Estimates for ideal, clean interfaces

{"compound": "CoAl(100) on top of YZn(100)", "method": "ML-estimated r²SCAN+rVV10", "work of separation [J/m²]": 4.34}
{"compound": "P2/c ZnWO4(010) on Pnma ScAlO3(110)", "method": "ML-estimated r²SCAN+rVV10", "work of separation [J/m²]": 0.98}
{"compound": "Fdd2 Au2O3(110) on P63/mmc BN(0001)", "method": "ML-estimated r²SCAN+rVV10", "work of separation [J/m²]": 0.65}
{"compound": "BaBr2(001) on top of NaScO2(0001)", "method": "ML-estimated r²SCAN+rVV10", "work of separation [J/m²]": 0.69}